Estimates, from a fitted model

For each compound: ML-estimated ionization energy IE [electron volts]; ML-estimated ion-clamped dielectric constant
AlO = 5.7, 3.86
SrMg2P2 = 4.6, 6.9
BaGa2SSe3 = 6.5, 5.2
GeO = 5.7, 6.1
AuCSN = 6.3, 4.66
BaCa2Sb2 = 3.9, 7.2
ScPS3 = 6.8, 6.0
Cs4AlFe3Se3F7 = 4.2, 3.19
Ge0.7467Sn0.2489Te = 4.6, 34.7
HLa(CO3)2 = 7.9, 2.94
Nb1.8Ru0.2O5 = 6.7, 5.0
K(SbS2)2 = 5.2, 6.8
HgS0.2O0.8 = 6.5, 5.9
CdPO2 = 6.4, 4.21
HgSn3S4 = 5.0, 11.1
Zr3HgTeSe6 = 5.8, 10.2